Please note that all values here are machine-learned estimates of the indicated method's results, not actual calculations or measurements. Some random noise has been added.

Estimated r²SCAN | the antimony(0001)/palladium silicide (11-21) junction incorporating 0.57 ML of P (remark: not checked against measurements) | relaxed work of separation (impurity left on the energetically preferred surface) | 0.15 J/m2
This section concerns platinum(001) on sodium tantalate (120) with 1 ML of Cr between them (remark: not checked against measurements), whose work of separation after relaxation in estimated r²SCAN is 1.9 J/m2.
If you need the separation energy per unit area (after relaxation, impurity kept on the side that minimizes the energy) for nickel monoaluminide (110) bonded to Y-terminated yttrium diboride (11-21) with F at a dose of 3.5e14 cm^-2 in between (remark: not checked against measurements), estimated r²SCAN gives 0.9 J/m2.
Density functional theory with estimated r2SCAN+rVV10 puts the work of separation for iridium(111)/ruthenium diboride (110) with B at an areal density of 13.7 nm^-2 between film and substrate (remark: this method has passed no lab check, and failed one on pairs that react) at 3.56 J/m2.
When the molybdenum(110)/lanthanum oxide (0001) junction incorporating 6.5e14 atoms/cm² of N (remark: this method failed a lab check: a work of adhesion's change between two substrates) is treated with estimated r2SCAN+rVV10, the relaxed separation work is 1.58 J/m2.
Q: What is the estimated r²SCAN separation energy per unit area (after relaxation, impurity kept on the side that minimizes the energy) for an interface holding 2.5 atoms of Ti per square nanometre between copper(001) and magnesium fluoride (110) (remark: not checked against measurements)? A: 0.7 J/m2.
The film-substrate work of separation (including relaxation, with the impurity remaining on the surface where it is more stable) for titanium nitride (001) on sodium chloride (001) with 3.9e14 Cl atoms per square centimetre trapped beneath the film (remark: not checked against measurements), according to estimated r²SCAN, is 0.2 J/m2.
Result for the platinum(111)/β-gallia-structured gallium oxide (100) junction incorporating 2.8 atoms/nm² of P (remark: this method failed a lab check: a work of adhesion's change between two substrates), estimated r2SCAN+rVV10 level, film-substrate work of separation (including relaxation, with the impurity remaining on the surface where it is more stable): about 0.5 J/m2.
Using estimated r2SCAN+rVV10, we find that the relaxed work of separation (cost per unit area of detaching the film, with the impurity on the more favourable face) for the AgMg(110)/gallium nitride (10-10) junction incorporating B at 0.42 monolayer coverage (remark: this method failed its lab check) is about 1.9 J/m2.
The relaxed work of adhesion for vanadium(110) in contact with sodium fluoride (001) across an interface containing 12.8 atoms of Si per square nanometre (remark: this method failed a lab check: a work of adhesion's change between two substrates), according to estimated r2SCAN+rVV10, is about 0.6 J/m2.
The estimated r²SCAN interfacial work of separation (both surfaces relaxed, impurity retained by the one that binds it more strongly) for platinum(001) on α-cristobalite-structured silica(111) with an amount of Al equivalent to 0.50 ML trapped beneath the film (remark: not checked against measurements) is 1.1 J/m2.
